Neural-network predictions for real and hypothetical materials

Within ML-r2SCAN+rVV10 with HSE06 band edges, the Y(10-10)–1L arsenene interface (remark: this method failed a lab check) is found to have an electron barrier of 1.28 eV.
a (131)-oriented SrAl$_{2}$Te$_{2}$Se$_{2}$ surface in Cccm (from the bulk band edges) was studied in ML-r2SCAN+rVV10, where its ionization potential equals 5.77 eV.
Within ML-r2SCAN+rVV10 with HSE06 band edges, a film of La(001) on wurtzite-structured GaN(10−10) is found to have an electron barrier of 1.00 eV.
AlAs(110) contacted by MgRh was studied in ML-r²SCAN, where its interface energy equals 0.26 J/m².
melt-quenched amorphous Si$_{0.71}$Al$_{0.29}$O$_{0.655}$N$_{0.8}$ was studied in ML-r2SCAN with HSE06's shift (remark: a learned potential made the glass; this method failed a lab check), where its predicted Tauc gap equals 5.08 eV.
Within an ML model of the study of adsorption in HSE06 (starting from r2SCAN's structures), the (100) surface of Ag2HgGeS4 in I-4 is found to have an adsorption energy of CO by HSE06 of -0.22 eV.
Within ML-r2SCAN+rVV10, KAgYCl$_{5}$ in C2/c is found to have a hole mass of 4.3 m_e.
A neutral $\mathrm{Va_{O}}$ center in CoGaAlO$_{4}$ in P4$_{1}$ (O-rich chemical potentials) was studied in ML-r2SCAN+U, where its defect formation energy equals 5.59 eV.
Within ML-r2SCAN with HSE06 band edges, AlGaAs$_{2}$(001) contacted by V$_{3}$Ir (remark: this method failed a lab check) is found to have an electron barrier of 0.96 eV.
Within ML-r2SCAN+rVV10, Ba$_{6}$Y$_{3}$AlB$_{2}$S$_{15}$ in P-6c2 is found to have a mean electron mass of 0.78 electron masses.
Within ML-HSE, a $\mathrm{Fe_{i}}$ center in TiSnO$_{4}$ in I4$_{1}$md (remark: further charges may be stable) is found to have a transition level above valence band (+1/0) of 3.17 eV.
a (01-12)-oriented Zn$_{2}$Ni$_{2}$Nb$_{2}$O$_{9}$ surface in P-3c1 was studied in ML-RPBE, where its adsorption energy of CH3 by RPBE equals 1.10 eV.